ML-HSE06 predicts that the As_Al defect in ordered In0.2Al0.8As in Imm2 (remark: further charges may be stable) has a trap level Et − Ev (+/0) of 0.97 eV.
ML-r2SCAN with HSE06 band edges predicts that the Si_Al defect in CuAlO2 (copper(I) aluminate) in R-3m (remark: further charges may be stable) has a trap level Et − Ev (+/0) of 3.34 eV.
ML-r2SCAN with HSE06 band edges gives N vacancy in InGa3N4 in P-43m (remark: further charges may be stable) a trap level Et − Ev (+/0) of 2.11 eV.
ML-HSE06 predicts that the Fe_Al defect in ordered Ga0.75Al0.25Sb in P1 (remark: further charges may be stable) has a trap level Et − Ev (+/0) of 0.01 eV.
ML-DD-RSH-CAM predicts that the S_N defect in C1 N4 Si2 in Aea2 (remark: further charges may be stable) has a trap level Et − Ev (+/0) of 3.75 eV.
ML-DD-RSH-CAM gives the Nb_Sr defect in Nb4 O11 Sr1 in P6322 (remark: further charges may be stable) a trap level Et − Ev (+/0) of 4.36 eV.
ML-r2SCAN+rVV10 with HSE06 band edges predicts that the Si_Zn defect in Cu2ZnSiS4 (CZSiS) in I-42m (remark: further charges may be stable) has a trap level Et − Ev (+/0) of 1.07 eV.
ML-HSE06 predicts that the La_Ca defect in CaSnO3 (calcium tin oxide) in Pnma (remark: further charges may be stable) has a trap level Et − Ev (+/0) of 4.21 eV.
ML-HSE06 gives the Si_N defect in Li8 N2 Se1 in I41md (remark: further charges may be stable) a trap level Et − Ev (+/0) of 1.39 eV.
ML-r2SCAN with HSE06 band edges gives the K_i defect in ordered Rb1.5K0.5S in P-4m2 (remark: further charges may be stable) a trap level Et − Ev (+/0) of 3.02 eV.
ML-r2SCAN+rVV10 with HSE06 band edges predicts that the Se_Cl defect in ordered MgBr0.5Cl1.5 in R-3m (remark: further charges may be stable) has a trap level Et − Ev (+/0) of 1.49 eV.
ML-DD-RSH-CAM predicts that the H_i defect in O5 Sn2 Zn1 in Cmcm (remark: further charges may be stable) has a trap level Et − Ev (+/0) of 4.26 eV.
ML-r2SCAN with HSE06 band edges gives the Mo_Ta defect in YTaO4 (yttrium orthotantalate) in P2/c (remark: further charges may be stable) a trap level Et − Ev (+/0) of 3.40 eV.
ML-r2SCAN+rVV10 with HSE06 band edges gives Pb on Bi's site in Sm3Au3Bi4 in I-43d (remark: further charges may be stable; 4f levels left out) a trap level Et − Ev (+/0) of 0.08 eV.
ML-HSE06 predicts that the H_O defect in TiO2 (titania) in I41/amd (remark: further charges may be stable) has a trap level Et − Ev (+/0) of 3.69 eV.
ML-r2SCAN with HSE06 band edges gives the Zn_i defect in Zn2GeO4 (zinc orthogermanate) in I-42d (remark: further charges may be stable) a trap level Et − Ev (+/0) of 3.75 eV.
ML-HSE06 predicts that the Fe_Cd defect in Be2 Cd1 Se3 in Fdd2 (remark: further charges may be stable) has a trap level Et − Ev (+/0) of 0.33 eV.
ML-HSE06 predicts that the N_i defect in Ge3 Mo1 N4 in P63 (remark: further charges may be stable) has a trap level Et − Ev (+/0) of 0.40 eV.
ML-HSE06 predicts that the Sr_Ag defect in Ag2 Al1 In1 Te4 in I-4 (remark: further charges may be stable) has a trap level Et − Ev (+/0) of 1.50 eV.
ML-r2SCAN with HSE06 band edges predicts that the Si_i defect in Si3N4 (trisilicon tetranitride) in P31c (remark: further charges may be stable) has a trap level Et − Ev (+/0) of 3.71 eV.
ML-HSE06 gives a vanadium dopant on a Zr site in O9 Pb3 Ti2 Zr1 in Cm (remark: further charges may be stable) a trap level Et − Ev (+/0) of 1.44 eV.
ML-HSE06 predicts that the Nb_Si defect in As1 Cd1 P1 Si1 in Cc (remark: further charges may be stable) has a trap level Et − Ev (+/0) of 0.52 eV.
ML-HSE06 predicts that the Cr_Al defect in ordered In1.5Al0.5O3 in R-3 (remark: further charges may be stable) has a trap level Et − Ev (+/0) of 1.36 eV.
ML-DD-RSH-CAM predicts that the Si_Al defect in Al2 As4 Ca3 in C2/c (remark: further charges may be stable) has a trap level Et − Ev (+/0) of 1.51 eV.